At the ML-r2SCAN+rVV10 level, the AgMg(110)/rutile-structured TiO2(101) interface (remark: this method failed a lab check) shows an ideal work of separation of 1.37 J/m2.
According to ML-r2SCAN+rVV10, Ag2CsSe4Ta (Ama2, orthorhombic) has an effective hole mass of 1.17 m0.
According to ML-r2SCAN with HSE06 band edges, VB2 on Ge(110) (remark: this method failed a lab check) has a barrier height ΦBn of 0.51 eV.
According to ML-r2SCAN+rVV10, a-Zn0.6Al0.4O0.89N0.21 (remark: a learned potential made the glass) has a gravimetric density of 4.38 g/cm³.